ML estimates for real and hypothetical materials:

Within ML-r2SCAN, Co5 Si1 Zr1 (P4/mmm, no. 123) is found to have a width of the hyperbolic region of 0.000 eV.
YMnC2 (P41) was studied in ML-r2SCAN, where its width of the hyperbolic region equals 0.000 eV.
Ca1 Ir1 S1 (P4/nmm, no. 129) was studied in ML-r2SCAN+rVV10, where its width of the hyperbolic region equals 0.518 eV.
Within ML-r2SCAN, Cu1 Ir1 Ti1 (Pnma, no. 62) is found to have a width of the hyperbolic region of 0.000 eV.